Estimates for ideal, clean interfaces

- tetragonal NbTe4(100) on top of cubic LaS(100): ML-predicted r2SCAN+rVV10 work per unit area to separate the interface into two free surfaces 1.2 J/m²
- hexagonal SrAgP(0001) on top of trigonal HfS2(0001): ML-predicted r2SCAN+rVV10 work per unit area to separate the interface into two free surfaces 1 J/m²